Estimated by a model fitted to DFT

ML-predicted r2SCAN+rVV10 predicts that Rh(001) on Sr-ended SrZrO3(010) (orthorhombic perovskite structure) (remark: this method failed a lab check: a work of adhesion's change between two substrates) has a work of separation of 1.35 J/m².
ML-predicted r2SCAN+rVV10 gives the CaTiO₃(100)/Sr(111) interface (remark: this method failed a lab check: a work of adhesion's change between two substrates) a work of separation of 1.17 J/m².
ML-predicted r2SCAN+rVV10 gives P6₃/mmc Ti₃SiC₂(0001) on Fm-3m La(100) a work of separation of 3.23 J/m².
ML-predicted r2SCAN+rVV10 predicts that Fm-3m PbSe(111) on P21/c Ba2Bi2O5(10-1) has a work of separation of 0.71 J/m².
ML-predicted r2SCAN+rVV10 gives I4/mmm TaNi₂(112) on Cmcm CaSO₄(010) (remark: this method failed a lab check: work of separation) a work of separation of 0.82 J/m².
ML-predicted r2SCAN+rVV10 gives Pnma SrNbO₃(100) on R-3m TlBiTe₂(10-14) (remark: this method failed a lab check: work of separation) a work of separation of 1.42 J/m².
ML-predicted r2SCAN+rVV10 predicts that Fm-3m CoSi₂(110) on P6₃/mmc Na₃Sb(0001) (remark: this method failed a lab check: work of separation) has a work of separation of 0.82 J/m².
ML-predicted r2SCAN+rVV10 gives Pm-3m TmTl(111) on Cmcm ZrGe2(010) a work of separation of 2.41 J/m².